These calculated values have been blurred a little, so none is exact

formula; system; theory; migration barrier (within the (1 0 0) plane) [eV]
monoclinic HfO2; Al interstitial with charge +3; approximate HSE06; 2.52